# Neural-network predictions for known or invented materials (not simulated directly)

With an ML model of a learned potential, we obtain for amorphous 56.1Al2O3–19.3La2O3–24.6SiO2 (mol%) a ρ_mass of 3.8 g/cm3.
Calculations on amorphous 62SiO2–21.1MgO–10.5Y2O3–6.4Sc2O3 (mol%) with an ML model of a learned potential yield a ρ_mass of 3.1 g/cm3.
With an ML model of a learned potential, we obtain for amorphous Sb10Se90 a ρ_mass of 4.4 g/cm3.
With an ML model of a learned potential, we obtain for a-Si23Se61Te16 a ρ_mass of 3.7 g/cm3.
With an ML model of a learned potential, we obtain for amorphous As58Al28Y10Ti4 oxynitride with 28% N a ρ_mass of 4.0 g/cm3.
Calculations on a-Ge24As19Se30Te27 with an ML model of a learned potential yield a ρ_mass of 4.7 g/cm3.
With an ML model of a learned potential, we obtain for a-Ge26Si6S38Se30 a ρ_mass of 2.9 g/cm3.
With an ML model of a learned potential, we obtain for a-Al0.56Si0.36La0.08O1.328N0.234 a ρ_mass of 3.1 g/cm3.